Learned estimates of DFT results for possibly hypothetical materials (not calculations):

Within ML-r²SCAN, hexagonal Ca2Pd6S3 (P-62m) is found to have an unscreened plasma energy (minimum over polarisation directions) of 2.34 eV.
rhombohedral TiMo4Co3 (R-3m) was studied in ML-r²SCAN, where its unscreened plasma energy (minimum over polarisation directions) equals 2.93 eV.
rhombohedral ScPt4Zn3 (R-3m) was studied in ML-r²SCAN, where its unscreened plasma energy (minimum over polarisation directions) equals 5.18 eV.
orthorhombic Zr4Ti11Ge (Pmmm) was studied in ML-r²SCAN, where its unscreened plasma energy (minimum over polarisation directions) equals 1.87 eV.
Within ML-r²SCAN, monoclinic Sr3NiGa3 (C2/m) is found to have an unscreened plasma energy (minimum over polarisation directions) of 1.60 eV.
orthorhombic HfMoRuZn (Pmmm) was studied in ML-r²SCAN, where its unscreened plasma energy (minimum over polarisation directions) equals 3.78 eV.
Within ML-r²SCAN, orthorhombic LiTi6CuNi (Pca21) is found to have an unscreened plasma energy (minimum over polarisation directions) of 1.49 eV.
Within ML-r²SCAN, PtAgAu2 (Cmmm) is found to have an unscreened plasma energy (minimum over polarisation directions) of 6.20 eV.
ZrRuRhY2 (I-4m2) was studied in ML-r²SCAN, where its unscreened plasma energy (minimum over polarisation directions) equals 3.52 eV.
Within ML-r²SCAN, BaSr2Ag9 (R-3m) is found to have an unscreened plasma energy (minimum over polarisation directions) of 3.37 eV.
orthorhombic LaSc10Ti2Ag5 (Amm2) was studied in ML-r²SCAN, where its unscreened plasma energy (minimum over polarisation directions) equals 1.15 eV.
orthorhombic Hf2CuGa3 (Cmcm) was studied in ML-r²SCAN, where its unscreened plasma energy (minimum over polarisation directions) equals 3.16 eV.
Within ML-r²SCAN, tetragonal LaFePdAs2 (P4/nmm) is found to have an unscreened plasma energy (minimum over polarisation directions) of 1.85 eV.
Within ML-r²SCAN+rVV10, monoclinic Sr2YHfAs4 (P2/m) is found to have an unscreened plasma energy (minimum over polarisation directions) of 2.27 eV.
tetragonal Y3Co5Al2 (P4/mbm) was studied in ML-r²SCAN, where its unscreened plasma energy (minimum over polarisation directions) equals 1.82 eV.
Ca5AlIn3CuGe5 (P-62m) was studied in ML-r²SCAN, where its unscreened plasma energy (minimum over polarisation directions) equals 2.47 eV.
Within ML-r²SCAN, trigonal Nd12Ta4Zn15Rh11 (P3m1) is found to have an unscreened plasma energy (minimum over polarisation directions) of 1.66 eV.
Within ML-r²SCAN, BaCa2Si2 (P4/mmm) is found to have an unscreened plasma energy (minimum over polarisation directions) of 1.53 eV.
tetragonal Y3Sc2Mn20Pt30O5 (I4/mmm) was studied in ML-r²SCAN, where its unscreened plasma energy (minimum over polarisation directions) equals 1.70 eV.
orthorhombic Ti2Co2Pt (Cmcm) was studied in ML-r²SCAN, where its unscreened plasma energy (minimum over polarisation directions) equals 1.91 eV.
monoclinic Ba2BiSn (P21/m) was studied in ML-r²SCAN, where its unscreened plasma energy (minimum over polarisation directions) equals 0.82 eV.
Within ML-r²SCAN, rhombohedral Zr2NiAl3 (R-3m) is found to have an unscreened plasma energy (minimum over polarisation directions) of 2.84 eV.
Within ML-r²SCAN, Rh9Ge2Sn (P6/mmm) is found to have an unscreened plasma energy (minimum over polarisation directions) of 3.36 eV.
orthorhombic AlNb5Rh6 (Immm) was studied in ML-r²SCAN, where its unscreened plasma energy (minimum over polarisation directions) equals 2.55 eV.
orthorhombic Sr2GdO4 (Pbam) was studied in ML-r²SCAN+U, where its unscreened plasma energy (minimum over polarisation directions) equals 0.69 eV.
tetragonal La2FeCaN (P4/mmm) was studied in ML-r²SCAN, where its unscreened plasma energy (minimum over polarisation directions) equals 2.21 eV.
monoclinic Sr2PdCd3 (Cm) was studied in ML-r²SCAN, where its unscreened plasma energy (minimum over polarisation directions) equals 3.26 eV.
Within ML-r²SCAN, tetragonal LaAg2AlIn (I4mm) is found to have an unscreened plasma energy (minimum over polarisation directions) of 4.87 eV.
orthorhombic Pt5Zn2P (Pbam) was studied in ML-r²SCAN, where its unscreened plasma energy (minimum over polarisation directions) equals 3.12 eV.
orthorhombic Sr2LaGa4 (Immm) was studied in ML-r²SCAN, where its unscreened plasma energy (minimum over polarisation directions) equals 1.44 eV.
tetragonal ZrIr2Ni (I-4m2) was studied in ML-r²SCAN, where its unscreened plasma energy (minimum over polarisation directions) equals 4.38 eV.
orthorhombic Sc6MgRh5 (Immm) was studied in ML-r²SCAN, where its unscreened plasma energy (minimum over polarisation directions) equals 3.13 eV.